Machine-learning estimates, not calculations

## Pb(100) covered by Ti3O(10-10)
ML-r2SCAN+rVV10 results
work of separation (WoS): 2.3 J/m2

## PaAs(100) covered by Ni3Sn4(100)
ML-r2SCAN+rVV10 results
work of separation (WoS): 2.47 J/m2

## molybdenum disilicide-type MoSi2(001) with a Cu3Au(111) overlayer
ML-r2SCAN+rVV10 results
remark: this method has passed no lab check, and failed one on pairs that react
interfacial cleavage energy: 3.08 J/m2

## W5Si3(110) covered by FeAl6(111)
ML-r2SCAN+rVV10 results
work of separation (WoS): 3.58 J/m2

## SiTe2(01-11) covered by In(001)
ML-r2SCAN+rVV10 results
work of separation (WoS): 0.68 J/m2

## BiNbO4(010) covered by FeAs2(010)
ML-r2SCAN+rVV10 results
work of separation (WoS): 0.28 J/m2

## LaH2(111) covered by Hf5Ge3(0001)
ML-r2SCAN+rVV10 results
work of separation (WoS): 1.81 J/m2

## LaYO3(001) covered by Mg3P2(110)
ML-r2SCAN+rVV10 results
work of separation (WoS): 1.71 J/m2

## ZrSi2(010) covered by HfRu(100)
ML-r2SCAN+rVV10 results
work of separation (WoS): 5.1 J/m2

## TiPtGe(110) covered by rock-salt NbN(100)
ML-r2SCAN+rVV10 results
remark: this method failed a lab check: work of separation
work of separation (WoS): 2.35 J/m2

## I4/mmm Hf3Te2(001) on I-42m Zr3GeO8(101)
ML-r2SCAN+rVV10 results
remark: this method failed a lab check: work of separation
work of separation (WoS): 0.42 J/m2

## GdTaO4(001) covered by TiAl(101)
ML-r2SCAN+rVV10 results
remark: this method failed a lab check: work of separation
work of separation (WoS): 1.98 J/m2